Machine-learning estimates, not calculations

{"compound": "tetragonal Ti5Te4 (100)/hexagonal NiSb (10-10) stack", "method": "surrogate r2SCAN+rVV10", "work of interfacial separation [J/m2]": 1}
{"compound": "I4/mcm Ir3Si(110) on P63/mmc Cr2AlC(0001)", "method": "surrogate r2SCAN+rVV10", "work of interfacial separation [J/m2]": 6.1}
{"compound": "I4/mcm Nb5Ge3(101) on P-62m Pt2Ge(11-21)", "method": "surrogate r2SCAN+rVV10", "work of interfacial separation [J/m2]": 3.8}
{"compound": "cubic SrPd2 (111)/cubic LuPd (111) stack", "method": "surrogate r2SCAN+rVV10", "work of interfacial separation [J/m2]": 2.4}
{"compound": "P4/mmm TaRu(101) on Pm-3n Cr3Si(110)", "method": "surrogate r2SCAN+rVV10", "work of interfacial separation [J/m2]": 5.5}
{"compound": "Pa-3 CoS2(100) on I4/mmm TiAl3(001)", "method": "surrogate r2SCAN+rVV10", "work of interfacial separation [J/m2]": 2.7}
{"compound": "Im-3m Ta(111) on R-3m RbHoS2(10-14)", "method": "surrogate r2SCAN+rVV10", "remark": "this method failed a lab check: work of separation", "work of interfacial separation [J/m2]": 1.7}
{"compound": "CrB-type TaB (001)/hexagonal SrAgP (10-10) stack", "method": "surrogate r2SCAN+rVV10", "remark": "this method failed a lab check: work of separation", "work of interfacial separation [J/m2]": 1.9}